Approximate values: calculated results with some random noise added.

For the vacancy–zirconium complex (V_Ga–Zr_Ga) in beta-Ga2O3 (C2/m, no. 12) (remark: the host may rearrange around Zr_Ga–v_Ga(+1); Zr_Ga–v_Ga can rearrange into a lower defect; v_Ga can rearrange into a lower defect), we find the approximate HSE pair binding energy (Zr_Ga[+] + V_Ga[0] → (Zr_Ga–V_Ga)[+], positive if bound) to be about 0.2 eV.
Going by approximate r²SCAN, the work of separation W_sep without relaxation for crystalline W3TaN4/ZrO2, interfacial oxygen 4.5 nm⁻² (remark: a learned potential made the glass) should be about 4.34 J/m^2.
Here the work of separation (WoS) for Ag(111) on Ni2Si(210) (Co2Si structure) is given by approximate r2SCAN+rVV10 as about 2.3 J/m^2.
The short answer is that the approximate HSE pair binding energy (Fermi level in the middle of the gap, positive if bound) for the vacancy–zinc complex (V_In–Zn_Ga) in indium gallium zinc oxide (InGaZnO4) (P2/m, no. 10, ordered alloy phase) (remark: the host may rearrange around Zn_Ga–v_In(-1); Zn_Ga–v_In can rearrange into a lower defect) is 0.33 eV.
Modelling the titanium–magnesium complex (Ti_Hf–Mg_Hf) in m-HfO2 with approximate r²SCAN, one finds that the lowest energy found relative to the nearest-neighbour configuration for defects 4.54 Å apart in charge state -2 is 0.21 eV.
The (0/+) CTL above the VBM that approximate r²SCAN assigns to Ba on Hf's site next to Si on Hf's site in monoclinic HfO2 (P21/c) (remark: the host may rearrange around Ba_Hf–Si_Hf(+1); a lower state of Ba_Hf–Si_Hf(+1) may be missing; the host may rearrange around Ba_Hf–Si_Hf(0)) is 0.17 eV.
Here the impurity energy difference (Al0.25Ga0.75N bulk minus GaN bulk) for the Al0.25Ga0.75N/GaN(0001) heterojunction with an interfacial S_N defect (2.85 x 10^14 cm^-2) is given by approximate r²SCAN as 0.3 eV.
With exchange and correlation described by approximate r2SCAN (VASP, relaxed), the electron barrier height shift for Sn for Si in the film (site 1, with 4 Si as neighbours) at a contact of amorphous Ti0.33Si0.67 on Si, sample 3 is about 0.0 eV.
The pair binding energy (S_O[4+] + Y_Hf[-] → (S_O–Y_Hf)[3+], positive if bound) for S on O's site next to Y on Hf's site in monoclinic HfO2 (P21/c) (remark: a level of S_O–Y_Hf may be missing), according to approximate HSE, is about 1.3 eV.
In the approximate HSE description of the vacancy–silicon complex (V_Hf–Si_Hf) in polar orthorhombic HfO2 (Pca21, no. 29) (remark: the host may rearrange around Si_Hf–v_Hf(0); v_Hf(0) can rearrange into a lower defect; the host may rearrange around v_Hf(0); v_Hf can rearrange into a lower defect), the pair binding energy (neutral pair from neutral constituents, positive if bound) is about 1.45 eV.
Here the migration barrier in all three dimensions for Al_i migration in scandium oxide (Sc2O3) (Ia-3, no. 206, bixbyite, q=+3) is given by approximate r²SCAN as about 1.86 eV.
As for the 2D heterostructure GeBi2Te4/SnS, the barrier height for electrons going from SnS to GeBi2Te4 with approximate r2SCAN+rVV10 with HSE06 band edges comes out at -1.29 eV.
